Rough figures, taken from calculations and perturbed at random

rutile SnO2 (space group P42/mnm), nearest-neighbour pair of a single In atom replacing Sn and one N atom in place of a host O atom / approximate HSE06 / binding energy (positive if they attract) (between neutral defects): 0.75 eV
hexagonal La2O3, Ge on La's site next to Hf on La's site / approximate HSE06 (remark: the host may rearrange around Ge_La–Hf_La(0)) / binding energy of the 0 complex: 0.6 eV
wurtzite AlN (space group P63mc), Hf on Al's site next to Zr on Al's site / approximate HSE06 / binding energy in the neutral charge state: 0.96 eV
BN (space group F-43m), vacancy on the N sublattice and a single Be atom replacing B on neighbouring sites / approximate HSE06 (remark: v_N can rearrange into a lower defect) / binding energy for all-neutral constituents: 6.62 eV
4H-SiC, O replacing a C atom next to P replacing a C atom / approximate HSE06 / binding energy (positive if they attract) (between neutral defects): 1.1 eV
α-quartz SiO2, complex of hafnium at a silicon site and interstitial oxygen / approximate HSE06 / pair binding energy for a Fermi level at the conduction band's bottom: 1.52 eV
monoclinic HfO2 (space group P21/c), complex of Nb on the Hf site and S on the O site / approximate HSE06 (remark: some electrons of Nb_Hf–S_O(-2) may be the host's own; a level of Nb_Hf–S_O may be missing) / binding energy (positive if they attract) (Nb_Hf(-1) + S_O(-1) → Nb_Hf–S_O(-2)): 0.54 eV
cubic BAs (space group F-43m), 1NN complex of an interstitial H atom with the Be_B substitutional defect / approximate HSE06 / reaction energy gain for Be_B(-1) + H_i(-1) → Be_B–H_i(-2): -0.45 eV